Neural-network predictions for possibly hypothetical materials (not calculations).

Q: What does ML-r2SCAN+rVV10 give for amorphous zirconium hafnium bismuth tantalum oxide (Hf/(Zr+Hf+Bi+Ta) = 0.14, Bi/(Zr+Hf+Bi+Ta) = 0.11, Ta/(Zr+Hf+Bi+Ta) = 0.11) (remark: a learned potential made the glass)?
A: The density is 6.78 g/cm³.

Q: What does ML-r2SCAN+rVV10 give for a-As-Te-Ge (28 at.% Te and 27 at.% Ge, balance As) (remark: a learned potential made the glass)?
A: The density is 5.15 g/cm³.

Q: What does ML-r2SCAN meta-GGA give for amorphous Ir66Al34 (remark: a learned potential made the glass)?
A: The density is 14.03 g/cm³.

Task: estimate the ML-r2SCAN+rVV10 result for amorphous barium tin hafnium indium oxide (Sn/(Ba+Sn+Hf+In) = 0.27, Hf/(Ba+Sn+Hf+In) = 0.24, In/(Ba+Sn+Hf+In) = 0.2) (remark: a learned potential made the glass).
Answer: density 6.72 g/cm³

Task: estimate the ML-r2SCAN+rVV10 result for a-HfScON (29.6 at.% Hf, 7.4 at.% Sc, 48.5 at.% O and 14.5 at.% N) (remark: a learned potential made the glass).
Answer: density 8.79 g/cm³

Task: estimate the ML-r2SCAN+rVV10 result for a-Te-Ge-Sn (24 at.% Ge and 6 at.% Sn, balance Te) (remark: a learned potential made the glass).
Answer: density 5.55 g/cm³

Task: estimate the ML-r2SCAN+rVV10 result for amorphous Ti74Nb14Y12 oxide (remark: a learned potential made the glass).
Answer: density 4.27 g/cm³

Q: What does ML-r2SCAN+rVV10 give for amorphous Mg34Se48Te18 (remark: a learned potential made the glass)?
A: The density is 4.32 g/cm³.

Task: estimate the ML-r2SCAN meta-GGA result for a-N-Co-B-Ti (18 at.% Co, 12 at.% B and 11 at.% Ti, balance N) (remark: a learned potential made the glass).
Answer: density 4.45 g/cm³

Task: estimate the ML-r2SCAN+rVV10 result for amorphous yttrium silicon oxide (Y₀.₈Si₀.₂O₁.₆) (remark: a learned potential made the glass).
Answer: density 4.74 g/cm³

Task: estimate the ML-r2SCAN+rVV10 result for amorphous hafnium zinc strontium oxide (Zn/(Hf+Zn+Sr) = 0.25, Sr/(Hf+Zn+Sr) = 0.04) (remark: a learned potential made the glass).
Answer: density 8.59 g/cm³

Q: What does ML-r2SCAN+rVV10 give for amorphous Ta66Zr13P12Y9 oxide (remark: a learned potential made the glass)?
A: The density is 6.53 g/cm³.